# A fitted model's guesses for materials that may not exist

| formula | symmetry | case | theory | remark | result |
|---|---|---|---|---|---|
| Mg$_{6}$SnO$_{8}$ | Fm-3m | neutral magnesium vacancy, under magnesium-rich conditions | ML-r2SCAN | - | E$_{f}$ 8.98 eV |
| melt-quenched amorphous Ta$_{2}$O$_{5}$-GeO$_{2}$ (molar ratio 37:63) | - | - | ML-r²SCAN with HSE06's shift | a learned potential made the glass; this method failed a lab check | estimated Tauc-plot optical bandgap 4.97 eV |
| Ga$_{3}$CrO$_{6}$ | I-4m2 | - | ML-HSE06 | - | estimated band-gap energy 4.06 eV |
| Fm-3m Ar(111) on I-42d CuBS2(101) | - | - | ML-r²SCAN+rVV10 | this method failed a lab check | work of separation 0.14 J m-2 |
| P6/mmm ScB2(10-11) on P-3m1 ZrSe2(0001) | - | - | ML-r²SCAN+rVV10 | this method failed a lab check | work of separation 0.98 J m-2 |
| Sc$_{6}$MnFe$_{2}$ | P-62m | - | ML-r2SCAN | - | Drude plasma frequency 2.02 eV |
| Sc8SbTe3 | Pm | - | ML-r2SCAN | - | ΔH$_{f}$ -0.88 eV atom⁻¹ |
| ScWCo2Pd2AlSi | P-4m2 | - | ML-r2SCAN | - | bulk modulus 183 GPa |
| K$_{6}$SiSnP$_{4}$Pt$_{3}$ | P4/nmm | - | ML-r2SCAN | - | ΔH$_{f}$ -0.64 eV atom⁻¹ |
| SmCO$_{3}$ | P1 | - | ML-r²SCAN+U | 4f levels left out | estimated band-gap energy 4.34 eV |
| Al4As3P | P-43m | As vacancy, in the growth that favours it most | ML-r²SCAN with HSE06 band edges | further charges may be stable | midgap formation energy 2.89 eV |
| Ca$_{3}$Hf$_{4}$Sc$_{6}$Ge$_{2}$O$_{24}$ | P2$_{1}$/c | - | ML-r2SCAN | - | bulk modulus 159 GPa |
| Ba$_{4}$Nb$_{2}$O$_{9}$ | P2$_{1}$/c | neutral barium vacancy, under barium-rich conditions | ML-r2SCAN | - | E$_{f}$ 8.01 eV |
| MgS | P63mc | S vacancy | ML-HSE06 | further charges may be stable | (-1/0) charge transition level above the VBM 4.57 eV |
| a-Ta$_{57}$Zr$_{43}$ | - | - | ML-r2SCAN | a learned potential made the glass | dens. 11.59 g cm⁻³ |
| Ba5Cr5O14 | C2/m | (11-1) surface, from the bulk band edges | ML-HSE06 | - | IP 4.06 eV |
| fcc silver | - | Co in dilute solid solution | ML-r2SCAN | - | ΔH$_{sol}$ (elemental solute reference) 1.19 eV |
| Ti$_{4}$Ni$_{3}$Rh$_{2}$ | C2/m | - | ML-r2SCAN | - | Drude plasma frequency 2.76 eV |
| CsGdP$_{4}$O$_{12}$ | P2$_{1}$/c | T = 300 K | ML-r2SCAN | - | lattice thermal conductivity κ$_{pure}$ of isotopically pure material 1.27 W m⁻¹ K⁻¹ |
| amorphous Zn43Al31La17Sn9 oxide | - | - | ML-r²SCAN+rVV10 | a learned potential made the glass | Young's modulus 102 GPa |
| TiAsF$_{6}$ | Pnnm | - | ML-HSE06 | - | electronic part of the relative permittivity (ε$_{el}$) 2.33 |
| SrWO$_{4}$ (strontium tungstate) | I4$_{1}$/a | interstitial hydrogen | an ML model of the study of a defect (r²SCAN, against HSE06's band edges) | further charges may be stable | ΔE$_{f}$ of the defect at midgap under optimal growth conditions for its formation 1.16 eV |
| amorphous Si76Ti12Al12 oxide | - | - | ML-r2SCAN | a learned potential made the glass | estimated E$_{g}$ (with band tails) 3.40 eV |
| C14H16F3NO2 | P-1 | (001) surface | ML-r²SCAN+rVV10 | - | surface energy γ 0.10 J m-2 |
| K3As | P63/mmc | - | ML-r²SCAN+rVV10 | - | electron effective mass m* 0.163 m0 |
| NaBC | P6$_{3}$/mmc | interstitial hydrogen | an ML model of the study of a defect (r²SCAN, against HSE06's band edges) | further charges may be stable | ΔE$_{f}$ of the defect at midgap under optimal growth conditions for its formation 1.76 eV |
| Ba$_{2}$SeAt$_{2}$Br$_{4}$ | Pnna | - | ML-HSE06 | - | estimated band-gap energy 2.54 eV |
| In$_{4}$Ga$_{2}$PoS$_{10}$ | P-43m | - | ML-r²SCAN+rVV10 | - | electron effective mass m* 0.29 m0 |
| Cr3Zn4 | Immm | - | ML-r2SCAN | - | orientation-averaged linear expansion coefficient α(300 K) 16.3 ppm/K |
| NiAl(110) deposited on In$_{2}$O$_{3}$(0001) (corundum structure) | - | - | ML-r²SCAN+rVV10 with HSE06 band edges | - | Schottky barrier to the conduction band -0.61 eV |
| amorphous Sb28Ge13Te45S14 | - | - | ML-r²SCAN+rVV10 | a learned potential made the glass | Young's modulus 21.4 GPa |
| CuPd(110) deposited on MgTiO$_{3}$(10−14) (ilmenite structure) | - | - | ML-r²SCAN+rVV10 with HSE06 band edges | - | Schottky barrier to the conduction band 1.49 eV |